Surrogate-model predictions

CaTi2O4(021)/TiH2(101) interface
functional: ML-r2SCAN+rVV10
work of separation: 2.53 J/m^2

As(0001)/CuS(0001) interface
functional: ML-r2SCAN+rVV10
work of separation: 1.13 J/m^2

AlGa3N4(010) [wurtzite (11-20)]/AgCoO2(0001) interface
functional: ML-r2SCAN+rVV10
work of separation: 2.03 J/m^2

TaTe4(100)/Ca3SnO(100) interface
functional: ML-r2SCAN+rVV10
remark: this method failed a lab check: work of separation
work of separation: 0.96 J/m^2

CuS(0001)/Ta5Ge3(110) interface
functional: ML-r2SCAN+rVV10
work of separation: 3.41 J/m^2

Cmcm LaRh(010) on Pm-3m TmAu(111)
functional: ML-r2SCAN+rVV10
work of separation: 2.05 J/m^2

Pt(100)/MoSe2(0001) interface
functional: ML-r2SCAN+rVV10
remark: this method failed a lab check: work of separation
work of separation: 1.54 J/m^2

rhombohedral BaTiO3(11-20)/MgAl2O4(110) interface
functional: ML-r2SCAN+rVV10
work of separation: 2.63 J/m^2